Surrogate-model predictions

formula & symmetry & case & method & migration barrier [eV] \\
\hline
ZnTe & F-43m & Cu migration by the vacancy mechanism, zinc-blende, on Zn's site, paired with a vacancy of Zn, charge -1 & estimated DFT (r2SCAN) & 1.34 \\
zinc-blende GaAs & - & Pd interstitial migration, net charge 0 & estimated hybrid DFT (HSE06) & 0.29 \\